Machine-learning estimates, not calculations

crystal	space group	system	method	result
alpha-quartz GeO2	P3121	W_Ge-H_i pair	surrogate HSE06	binding energy of the pair in charge state -1 0.97 eV
zinc-blende GaP	-	Co_i interstitial beside nitrogen at a phosphorus site	surrogate HSE06	defect-pair binding energy for N_P(0) + Co_i(0) → N_P–Co_i(0) 0.31 eV